Machine-learning estimates for known or invented materials (not simulated directly)

ML-r²SCAN run on LaZrAs2 (No. 166) finished: solar absorptance α_s (opaque) = 57.2 %
ML-r2SCAN with HSE06's shift run on amorphous Si35La30Ge21C14 oxide (remark: a learned potential made the glass; this method failed a lab check) finished: n at 633 nm = 1.736
ML-r2SCAN+rVV10 run on ordered Mg0.2Zn0.5Cd0.3Te0.6Se0.4 (No. 2), T = 300 K finished: percentage of κ_lat carried by phonon coherences = 3.5
ML-r²SCAN run on Ba3Ga4O9 (No. 2), T = 300 K finished: four-phonon percentage of the total scattering rate of heat-carrying phonons = 11.5